A fitted model's guesses for real and hypothetical materials (not first-principles results)

- triclinic RhNb8Mo3O32 [No. 1]: ML-r2SCAN shifted to the HSE06 gap birefringence at long wavelengths 0.127
- tetragonal BaCr4Sb2O12 [No. 87]: ML-r2SCAN+U shifted to the HSE06 gap birefringence at long wavelengths 0.061
- triclinic Li2Mn2ZnAg5F18 [No. 2]: ML-r2SCAN shifted to the HSE06 gap birefringence at long wavelengths 0.68
- monoclinic DyCoB5O10 [No. 14]: ML-r2SCAN+U shifted to the HSE06 gap birefringence at long wavelengths 0.042
- LiPdSiCl6 [P-31c]: ML-r2SCAN shifted to the HSE06 gap birefringence at long wavelengths 0.064
- triclinic LaIn2Sb3Te9 [No. 2]: ML-r2SCAN shifted to the HSE06 gap + spin-orbit coupling birefringence at long wavelengths 0.55
- monoclinic Rb2LaBiTe4 [No. 10]: ML-r2SCAN shifted to the HSE06 gap + spin-orbit coupling birefringence at long wavelengths 0.40
- triclinic K4Y4Hf3ZrSe16 [No. 2]: ML-r2SCAN+rVV10 shifted to the HSE06 gap birefringence at long wavelengths 0.244
- Bi2CoHfO6 [P21/c]: ML-r2SCAN+U shifted to the HSE06 gap birefringence at long wavelengths 0.040
- Ca3H5Cl [Cmcm]: ML-r2SCAN shifted to the HSE06 gap birefringence at long wavelengths 0.030
- monoclinic Si2H6N6O2 [No. 9]: ML-r2SCAN+rVV10 shifted to the HSE06 gap birefringence at long wavelengths 0.125
- CdLaFeO4 [I4mm]: ML-r2SCAN+U shifted to the HSE06 gap birefringence at long wavelengths 0.034
- Rb2Nd2CeO6 [C2/m]: ML-r2SCAN shifted to the HSE06 gap birefringence at long wavelengths 0.130
- monoclinic Na3NbF8 [No. 15]: ML-r2SCAN shifted to the HSE06 gap birefringence at long wavelengths 0.0186
- rhombohedral CuAu3Se2 [No. 166]: ML-r2SCAN shifted to the HSE06 gap + spin-orbit coupling birefringence at long wavelengths 0.176
- BaCa2BiP [P4mm]: ML-r2SCAN+rVV10 shifted to the HSE06 gap birefringence at long wavelengths 0.049